Estimated by a model fitted to DFT

| compound | symmetry | case | method | remark | E(0/2−) - E<sub>VBM</sub> [eV] |
|---|---|---|---|---|---|
| alpha-Al2O3 | R-3c | Ca on Al's site next to interstitial Li | surrogate HSE06 | shallow levels aren't counted | 7.9 |